Crystal	Space group	Case	Method	Remark	Result
As₂Si	P1, #1	-	ML-r²SCAN	-	electron effective mass 0.33 m0
Sr2SnCuTi2O9	Cc	-	ML-r²SCAN	-	ΔHf -2.72 eV per atom
C₅H₁₀INb₃O	P1̄, #2	-	ML-r2SCAN+rVV10	-	modulus of elasticity in shear 9.3 GPa
KCdAsBr₆	P312, #149	-	ML-r2SCAN+rVV10, quasi-harmonic to first order	-	r²SCAN orientation-averaged coefficient of linear thermal expansion at room temperature 25.3 ppm/K
1L-PtTe₂ in contact with 1T-TaSe₂	-	-	ML-r2SCAN+rVV10 with HSE06 band edges	this method failed a lab check	Ec − EF at the interface 0.79 eV
BaₓSr₁₋ₓZrO₃ (x = 0.5)–CaHfO₃ heterointerface grown on Ba₀.₅Sr₀.₅HfO₃(001)	-	-	an ML model of a dielectric-dependent hybrid with spin–orbit coupling	this method failed a lab check	CBM of CaHfO₃ relative to Ba₀.₅Sr₀.₅ZrO₃ 0.99 eV
ZnBi₂F₈	C2/m, #12	-	ML-r2SCAN and r2SCAN+rVV10	-	static εr 19.7
NbP₄O₁₂	C2/c, #15	-	ML-r²SCAN	without LO-TO splitting	highest optical phonon frequency at Γ 1357 cm^-1
Fm3̄m BaO(100) on Pnma BaCu₂S₂(001)	-	-	ML-r2SCAN+rVV10	this method failed a lab check	work of interfacial separation 1.23 J/m²
In0.875Al0.125P0.9375Sb0.0625/Cd0.4375Mg0.5625Se on GaSb(001)	-	-	ML-HSE06 with spin–orbit coupling	this method failed a lab check	CBM of Cd₀.₄₃₇₅Mg₀.₅₆₂₅Se relative to In₀.₈₇₅Al₀.₁₂₅P₀.₉₃₇₅Sb₀.₀₆₂₅ 0.30 eV
β-Al₀.₅In₀.₂₅Ga₁.₂₅O₃–β-(AlₓGa₁₋ₓ)₂O₃ (x = 0.625) heterointerface grown on β-Al₁.₅In₀.₂₅Ga₀.₂₅O₃(010)	-	-	an ML model of a dielectric-dependent hybrid with spin–orbit coupling	this method failed a lab check	VBM of β-Al₀.₅In₀.₂₅Ga₁.₂₅O₃ relative to β-Al₁.₂₅Ga₀.₇₅O₃ 0.21 eV
Ge(SO₃)₂	P2₁/c, #14	F incorporated on the O sublattice	ML-r2SCAN with HSE06 band edges	further charges may be stable	E(0/−) - E_VBM 4.25 eV
P63/mmc Re(10-10) on F-43m GaAs(110)	-	-	ML-r2SCAN+rVV10 with HSE06 band edges	this method failed a lab check	Ec − EF at the interface 0.52 eV
Na₃Ca₃Sc₂Co₅F₂₈	Pna2₁, #33	-	ML-r2SCAN+U	-	mh 48 m0
CsCoVF₆(11̄1) slab	P1̄, #2	-	ML-r2SCAN+U	-	E_vac − E_VBM 4.90 eV
MoRh4Pd2	P1	-	ML-r²SCAN	-	intraband plasma frequency 3.73 eV
Ta₅Ru₃	P4/mmm, #123	-	ML-r²SCAN	-	predicted band gap Eg 0.00 eV
AlSb–HgₓCd₁₋ₓS (x = 0.25) heterointerface grown on Al₀.₈₁₂₅Ga₀.₁₈₇₅Sb(001)	-	-	ML-HSE06 with spin–orbit coupling	this method failed a lab check	CBM of Hg₀.₂₅Cd₀.₇₅S relative to AlSb -1.40 eV
Pnma Sb₂Se₃(101) on Fm3̄m Mg₂Si(111)	-	-	ML-r2SCAN+rVV10 with HSE06 band edges	-	VBM of Sb₂Se₃ relative to Mg₂Si -1.08 eV
Rb₃K(CO₃)₂	P3̄m1, #164	-	ML-r²SCAN	-	mean κ_lat at room temperature with no phonon–isotope scattering (r2SCAN phonon BTE) 0.78 W/m·K
1L-HfSe₂ in contact with Pt(111)	-	-	ML-r2SCAN+rVV10 with HSE06 band edges	this method failed a lab check	Ec − EF at the interface 0.49 eV
BiMgO₄(011̄) slab	P1̄, #2	from the bulk band edges	ML-HSE	-	E_vac − E_VBM 7.83 eV
BaAlSn₂BO₃F₁₀	P6̄2c, #190	-	ML-HSE	-	optical dielectric constant 2.32
Ga3Tc(NbTe2)4(NbTe3)16	I-4	-	ML-r2SCAN+rVV10	-	predicted band gap Eg 0.00 eV